1. CaGeSe2 [P21/m]: ML-r2SCAN+rVV10 predicted band gap 1.04 eV
2. Pb2CdTeO6 [C2/c]: ML-r2SCAN+rVV10 predicted band gap 2.63 eV
3. O5SbTa [I-4]: ML-r²SCAN predicted band gap 3.24 eV
4. Y5Ni4Cu [P4/mmm]: ML-r²SCAN predicted band gap 0.00 eV
5. Gd3O4Ta2 [R-3m]: ML-r2SCAN+rVV10 predicted band gap 0.00 eV
6. Cu4PdTi5 [P4/mmm]: ML-r²SCAN predicted band gap 0.00 eV
7. Hf6N2O12Sr3 [Cm]: ML-r2SCAN0 predicted band gap 5.47 eV
8. F8HgK2Tl [P2/m]: ML-r²SCAN predicted band gap 0.97 eV